About these data: all values are estimated by a machine-learned model of the named method and are neither calculated nor measured. Some random noise has been added.

In this work, the interfacial dopant segregation energy for the Co_i defect sitting between the V5Si3 film and the Ge(001) surface (remark: an idealized interface) at the ML-r2SCAN level is -2.52 eV.
The value we adopt for the ML-r2SCAN segregation energy (final minus initial energy as the dopant leaves the semiconductor interior for the best interface site) of one molybdenum atom in an interstitial position at the interface between GdSi and Si(110) (remark: an idealized interface) is about -2.63 eV.
When antimony substituting for Si at the buried interface of a-In0.9P0.1O1.6-covered Si(001) (remark: an idealized interface; a learned potential made the glass) is treated with ML-r2SCAN, the interface segregation energy is about -0.72 eV.
At the ML-r2SCAN level, the solute segregation energy (energy with the dopant at its preferred interface site less that with it in the semiconductor) for a single gallium atom replacing Si placed at the NbGe2 (CrSi2 type)-on-Si(110) interface (remark: an idealized interface) is -1.22 eV.
The entry for the Ga_Si substitutional defect located at the Si(001)/Cr boundary (remark: an idealized interface) records the ML-r2SCAN segregation energy (negative when the best interface site is more stable than a site inside the semiconductor) as -0.8 eV.
For an interstitial palladium atom at the junction of NiGe (MnP type) and Si(001) (remark: an idealized interface), the segregation energy (best interface site versus semiconductor bulk, negative values favour pile-up) expected from ML-r2SCAN is -1.3 eV.
Here the bulk-to-interface transfer energy (dopant energy at the best interface site minus that in the semiconductor) for the nitrogen-on-Ge substitution at the boundary between Ge(001) and a film of a-La0.6Al0.4O1.5 (remark: an idealized interface; a learned potential made the glass) is given by ML-r2SCAN as about -1.2 eV.
ML-r2SCAN | a substitutional antimony atom at the boundary between Si(001) and a film of a-In0.9P0.1O1.6 (remark: an idealized interface; a learned potential made the glass) | energy of segregation (dopant at the optimal interface site minus dopant in the semiconductor) | -0.80 eV
Question: For the NiGa/Si(111) interface with the Fe_i defect (remark: an idealized interface), what is the bulk-to-interface segregation energy in ML-r2SCAN? Answer: -2.12 eV.
System: the In_Ge substitutional defect at the buried interface of TaSi2-covered Ge(110) (remark: an idealized interface); functional: ML-r2SCAN; interfacial segregation energy: about -0.4 eV.
The ML-r2SCAN value of the segregation energy (negative when the best interface site is more stable than a site inside the semiconductor) for the scandium interstitial at the interface of TiNi3 on Si(111) (remark: an idealized interface) is about -2.7 eV.
For phosphorus on the Si sublattice at the boundary between Si(111) and a film of Zr5Ge3 (remark: an idealized interface), the interfacial segregation energy expected from ML-r2SCAN is -0.7 eV.
ML-r2SCAN segregation energy (final minus initial energy as the dopant leaves the semiconductor interior for the best interface site) for manganese at an interstitial site at an interface site in the a-Ti0.8Zr0.2O2/Ge(001) stack (remark: an idealized interface; a learned potential made the glass): about -1.4 eV.
